ML-r²SCAN+rVV10 gives Sr4Cr2US9 [P321] a predicted bandgap of 0.71 eV.